CrGaNaO5 (C2/c) by ML-r²SCANh -> static k value 17
Y5Sn3 on Si(111), with segregated Pt by ML-r²SCAN -> interfacial energy σ -0.5 J m⁻²
InZnSr2N(11-2) (P21/m) by ML-r²SCAN+rVV10 -> E_vac − EF 3.1 eV
amorphous Ge59Se22Te19 by ML-r²SCAN (remark: a learned potential made the glass) -> static dielectric constant 25
Sr9Li2ZrH6O15 (Pm) by ML-r²SCAN (remark: without LO-TO splitting) -> highest Γ-point phonon frequency 3316 1/cm
CdCu2Ge5S12 (I-4) by ML-r²SCAN -> effective hole mass 2.5 m0
a-ZrO2/AlLu interface, with 2 O/nm² at the interface by ML-r²SCAN (remark: a learned potential made the glass; this method failed a lab check) -> effective metal work function 3.5 eV
Ga2MgSe4 (P-42m) by ML-r²SCAN+rVV10 -> conduction-band effective mass 0.19 m0
La2Ni3 contact to 3C-SiC(001) by ML-r²SCAN -> interfacial energy σ 1.0 J m⁻²
Sr3TiO5 (I4/mcm), Sr and O on each other's sites, charge: 0 by ML-r²SCAN -> swap energy ΔE_swap for two nearby atoms 8.4 eV
AlGaCu2Se4 (I-42m), copper-site magnesium by ML-r²SCAN with HSE06 band edges (remark: further charges may be stable) -> (+1/0) charge transition level above the VBM 1.4 eV
a-HfO2/Rh3Si interface, with 7 O/nm² at the interface by ML-r²SCAN (remark: a learned potential made the glass; this method failed a lab check) -> effective metal work function 5.6 eV